{"formula": "tantalum palladium selenide Ta2Pd3Se8", "sg": "Pbam", "case": "nickel on the palladium site (NiPd), under the most favorable growth conditions for the defect", "xc": "ML-r²SCAN with HSE06 band edges", "remark": "further charges may be stable", "formation energy in the 0 charge state with the Fermi level at the valence band maximum [eV]": 0.4}
{"formula": "MgIn4P4Se", "sg": "R3m", "case": "selenium antisite on the phosphorus site (SeP), under the most favorable growth conditions for the defect", "xc": "ML-r²SCAN+rVV10 with HSE06 band edges", "remark": "further charges may be stable", "formation energy in the 0 charge state with the Fermi level at the valence band maximum [eV]": 0.6}
{"formula": "NaBeP", "sg": "P4/nmm", "case": "interstitial P, in the growth that favours it most", "xc": "ML-r²SCAN with HSE06 band edges", "remark": "further charges may be stable", "formation energy in the 0 charge state with the Fermi level at the valence band maximum [eV]": 3.0}
{"formula": "Ba2VMo2S11", "sg": "P-1", "case": "interstitial H, in the growth that favours it most", "xc": "ML-r²SCAN with HSE06 band edges", "remark": "further charges may be stable", "formation energy in the 0 charge state with the Fermi level at the valence band maximum [eV]": 1.3}
{"formula": "bismuth trisulfide", "sg": "P21/c", "case": "fluorine on the sulfur site (FS), under the most favorable growth conditions for the defect", "xc": "ML-r²SCAN with HSE06 band edges", "remark": "further charges may be stable", "formation energy in the 0 charge state with the Fermi level at the valence band maximum [eV]": 1.0}
{"formula": "gallium aluminum arsenide GaAl3As4", "sg": "Cm", "case": "arsenic antisite on the gallium site (AsGa), under the most favorable growth conditions for the defect", "xc": "ML-r²SCAN with HSE06 band edges", "remark": "further charges may be stable", "formation energy in the 0 charge state with the Fermi level at the valence band maximum [eV]": 1.6}
{"formula": "CdTe", "sg": "P6422", "case": "O on Te's site, in the growth that favours it most", "xc": "ML-r²SCAN+rVV10 with HSE06 band edges", "remark": "further charges may be stable", "formation energy in the 0 charge state with the Fermi level at the valence band maximum [eV]": 1.5}
{"formula": "Ca2AgBiS4", "sg": "Fmm2", "case": "Pr on Ca's site, in the growth that favours it most", "xc": "ML-r²SCAN with HSE06 band edges", "remark": "further charges may be stable", "formation energy in the 0 charge state with the Fermi level at the valence band maximum [eV]": 1.0}
{"formula": "praseodymium yttrium indium oxide PrYIn2O6", "sg": "P63/mmc", "case": "fluorine on the oxygen site (FO), under the most favorable growth conditions for the defect", "xc": "ML-r²SCAN with HSE06 band edges", "remark": "further charges may be stable", "formation energy in the 0 charge state with the Fermi level at the valence band maximum [eV]": 1.1}
{"formula": "silver zinc indium selenide AgZn2InSe4", "sg": "I-42m", "case": "silver antisite on the zinc site (AgZn), under the most favorable growth conditions for the defect", "xc": "ML-r²SCAN+rVV10 with HSE06 band edges", "remark": "further charges may be stable", "formation energy in the 0 charge state with the Fermi level at the valence band maximum [eV]": 0.7}
{"formula": "Zn5Se4S", "sg": "R3m", "case": "aluminum on the zinc site (AlZn), under the most favorable growth conditions for the defect", "xc": "ML-r²SCAN with HSE06 band edges", "remark": "further charges may be stable", "formation energy in the 0 charge state with the Fermi level at the valence band maximum [eV]": 1.0}
{"formula": "Ti2Ni2AlBi", "sg": "I-42d", "case": "La on Bi's site, in the growth that favours it most", "xc": "ML-r²SCAN with HSE06 band edges", "remark": "further charges may be stable", "formation energy in the 0 charge state with the Fermi level at the valence band maximum [eV]": 3.1}
{"formula": "Ca3GaN3", "sg": "P4/mmm", "case": "Ga vacancy, in the growth that favours it most", "xc": "ML-r²SCAN with HSE06 band edges", "remark": "further charges may be stable", "formation energy in the 0 charge state with the Fermi level at the valence band maximum [eV]": 2.9}
{"formula": "SnGe3O8", "sg": "Immm", "case": "copper at an interstitial site (Cu_i), under the most favorable growth conditions for the defect", "xc": "ML-r²SCAN with HSE06 band edges", "remark": "further charges may be stable", "formation energy in the 0 charge state with the Fermi level at the valence band maximum [eV]": 3.5}
{"formula": "Mg2HgCdS4", "sg": "P-42m", "case": "S vacancy, in the growth that favours it most", "xc": "ML-r²SCAN+rVV10 with HSE06 band edges", "remark": "further charges may be stable", "formation energy in the 0 charge state with the Fermi level at the valence band maximum [eV]": 2.1}
{"formula": "indium yttrium oxide InYO3", "sg": "P63/mmc", "case": "yttrium-site vacancy (VY), under the most favorable growth conditions for the defect", "xc": "ML-r²SCAN with HSE06 band edges", "remark": "further charges may be stable", "formation energy in the 0 charge state with the Fermi level at the valence band maximum [eV]": 6.8}